Surrogate-model predictions

At the estimated hybrid DFT (HSE06) level, As on Si's site next to interstitial Cr in zinc-blende SiGe [F-43m] (an ordered alloy) (remark: shallow levels aren't counted) shows a transition level ε(+/0) measured from the VBM of 0.96 eV.
According to surrogate hybrid DFT (HSE06), a complex of an In substitutional on Al and a Se substitutional on N in wurtzite aluminium nitride [No. 186] (remark: shallow levels aren't counted) has a transition level ε(3+/+) measured from the VBM of 0.17 eV.
At the ML-estimated hybrid DFT (HSE06) level, a complex of a Mg substitutional on Ti and a Na interstitial in anatase titanium(IV) oxide [No. 141] (remark: shallow levels aren't counted) shows a transition level ε(+/−) measured from the VBM of 1.05 eV.
At the ML-predicted hybrid DFT (HSE06) level, a complex of an As substitutional on O and a F substitutional on O in baddeleyite-type hafnium(IV) oxide (remark: shallow levels aren't counted) shows a transition level ε(0/2−) measured from the VBM of 5.46 eV.
At the ML-predicted hybrid DFT (HSE06) level, a complex of a Ca substitutional on B and a C interstitial in h-boron nitride (remark: shallow levels aren't counted) shows a transition level ε(−/3−) measured from the VBM of 5.03 eV.
At the estimated hybrid DFT (HSE06) level, a complex of a Te substitutional on N and a F interstitial in wurtzite gallium mononitride (remark: shallow levels aren't counted) shows a transition level ε(2+/+) measured from the VBM of 0.58 eV.
At the ML-predicted hybrid DFT (HSE06) level, a complex of substitutional As and substitutional Sr in alpha-germanium (remark: shallow levels aren't counted) shows a transition level ε(0/−) measured from the VBM of 0.28 eV.
According to surrogate hybrid DFT (HSE06), a complex of a Cl substitutional on C and a Zn substitutional on Si in 4H-carborundum (remark: shallow levels aren't counted) has a transition level ε(0/−) measured from the VBM of 2.81 eV.
At the estimated hybrid DFT (HSE06) level, a complex of a La substitutional on Ga and a Nb substitutional on Ga in zinc blende gallium monophosphide [No. 216] (remark: shallow levels aren't counted) shows a transition level ε(0/−) measured from the VBM of 2.12 eV.
At the estimated hybrid DFT (HSE06) level, As on C's site next to Cl on C's site in C [Fd-3m] (remark: shallow levels aren't counted) shows a transition level ε(2+/+) measured from the VBM of 1.9 eV.
At the ML-estimated hybrid DFT (HSE06) level, a complex of a Br substitutional on O and an O-site vacancy in α-aluminum(III) oxide [No. 167] (remark: shallow levels aren't counted) shows a transition level ε(−/2−) measured from the VBM of 7.95 eV.
At the surrogate hybrid DFT (HSE06) level, a complex of a Be substitutional on Si and a Hf substitutional on Si in α-quartz silicon(IV) oxide (remark: shallow levels aren't counted) shows a transition level ε(0/−) measured from the VBM of 2.67 eV.